These calculated values have been blurred a little, so none is exact

Crystal & Space group & System & Theory & Remark & Result \\
\hline
wurtzite AlN & - & interstitial K atom with charge +1 & approximate r2SCAN & r2SCAN's barrier changed by +0.34 eV from the smaller supercell to the larger, so it may not be converged in the cell's size & migration barrier (within the (0 0 1) plane) 0.78 eV \\
bulk 2H-WSe2 & - & 0 state of the interstitial Pd atom & approximate r2SCAN & - & migration barrier (within the (0 0 1) plane) 0.89 eV \\
TiO2 & I41/amd & interstitial Al diffusion, anatase, charge +3 & approximate r2SCAN & - & migration energy (in all three dimensions) 1.18 eV \\
Ag & - & substitutional Sn on the Ag sublattice diffusing with a Ag vacancy, fcc & approximate r2SCAN & - & long-range migration barrier (in all three dimensions) 0.96 eV \\
ZrSiO4 & - & Sb interstitial carrying total charge -1, zircon-type & approximate r2SCAN & - & migration energy (along [0 0 1]) 0.04 eV \\
Si & Fd-3m & Zr migration by the interstitial mechanism, diamond-cubic, charge +1, unpaired electrons: 3 & approximate r2SCAN & If the spin changes on the way, to 1 unpaired electrons, the barrier in r2SCAN could be as low as 2.15 eV; If the spin changes on the way, to 1 unpaired electrons, the barrier in HSE06 could be as low as 2.20 eV & activation energy for migration (in all three dimensions) 2.3 eV \\
SiO2 & - & interstitial Cr atom [0], α-quartz, unpaired electrons: 4 & approximate r2SCAN & - & migration barrier (along [0 0 1]) 0.84 eV \\
LiTaO3 & - & N interstitial, q = -3, rhombohedral & approximate r2SCAN & - & long-range migration barrier (in all three dimensions) 0.98 eV \\
SiGe & F-43m & 0 state of Sn on interstitial sites, ordered zinc-blende & approximate HSE06 & - & migration barrier (in all three dimensions) 1.14 eV \\
bulk hexagonal BN & - & interstitial W carrying total charge +2, unpaired electrons: 2 & approximate HSE06 & - & kinetic barrier to long-range diffusion (within the (0 0 1) plane) 1.89 eV \\
AlAs & F-43m & H_int with charge +1, zinc-blende & approximate r2SCAN & - & kinetic barrier to long-range diffusion (in all three dimensions) 0.54 eV \\
hafnon, HfSiO4 & - & +5 state of interstitial Ta & approximate r2SCAN & - & diffusion barrier (along [0 0 1]) 1.31 eV \\
bixbyite Sc2O3 & - & interstitial Ti atoms [+2], unpaired electrons: 2 & approximate r2SCAN & - & migration barrier (in all three dimensions) 1.96 eV \\
Ge & - & +1 state of the interstitial Al atom, diamond-cubic & approximate r2SCAN & - & energy barrier for diffusion (excluding formation) (in all three dimensions) 0.71 eV \\
GaP & F-43m & interstitial molybdenum diffusion, zinc-blende, charge 0 & approximate r2SCAN & If the spin changes on the way, to 4 unpaired electrons, the barrier in r2SCAN could be as low as 1.72 eV; If the spin changes on the way, to 4 unpaired electrons, the barrier in HSE06 could be as low as 1.74 eV; If the spin changes on the way, to 2 unpaired electrons, the barrier in r2SCAN in the smaller cell could be as low as 2.10 eV & hopping barrier for long-range diffusion (in all three dimensions) 2.39 eV \\
SiC & - & interstitial F atoms in the -1 charge state, 3C & approximate r2SCAN & At the lowest form or the saddle a carrier is only weakly bound, and spreads over much of the supercell; At the highest saddle the closed shell isn't the lowest electronic state & hopping barrier for long-range diffusion (in all three dimensions) 2.77 eV \\